Machine-learning estimates.

## Ta6Pd16Al7 (Fm-3m)
ML-r²SCAN results
formation energy: -0.6 eV atom⁻¹

## NaKHgO2 (P4/nmm), (001) surface
ML-r²SCAN results
E_vac − E_VBM: 3.5 eV

## rhombohedral LaAlO3(0001)/ScTaO4(010) heterojunction
ML-r²SCAN+rVV10 with HSE06 band edges results
hole barrier from LaAlO3 into ScTaO4: 0.1 eV

## Cd(0001)/ML ZrNCl contact
ML-r²SCAN+rVV10 results
unrelaxed separation energy per unit area: 0.4 J m-2